* hexagonal VCoIr (space group P6$_3$/mmc): ML-r2SCAN meta-GGA elastic constant (C33) 498 GPa
* MgMn4P2 (space group Fmm2): ML-r2SCAN meta-GGA elastic constant (C33) 157 GPa